Formula, Theory, Remark, Static dielectric constant
melt-quenched amorphous 88.7La2O3-11.3HfO2 (mol%), ML-r²SCAN, a learned potential made the glass, 27
amorphous Si76Y19Ta5 oxide, ML-r²SCAN, a learned potential made the glass, 6.3